Formula, Space group, Case, Functional, Remark, Result
O5 Os1 Rb1 Sr2, Immm, -, ML-r2SCAN, -, CBM effective mass 2.4 m_e
a-Mn₈₀Zr₂₀, -, -, ML-r2SCAN, a learned potential made the glass, formation energy per atom 0.2 eV/atom
Ac2GaSi5Ge2W, P4/mbm, -, ML-PBEsol, -, ΔEf -0.3 eV/atom
Mg2CoRh5Ge2, P4/mbm, -, ML-r2SCAN, -, ΔEf -0.5 eV/atom
Ba1 Ca1 O2, Pnma, As on the O site, ML-HSE06, further charges may be stable, (-/0) charge transition level above the VBM 2.4 eV
AlIn6BO12, R3, -, ML-HSE06, -, predicted band gap Eg 3.2 eV
NbC(100) (Fm3̄m)/CoAl₂O₄(100) (Fd3̄m), -, -, ML-r²SCAN+rVV10, this method failed a lab check, interface separation energy 1.9 J m⁻²
cubic ZrOS, -, Er on the Zr site, ML-r²SCAN with HSE06 band edges, further charges may be stable; 4f levels left out, (-/0) charge transition level above the VBM 0.3 eV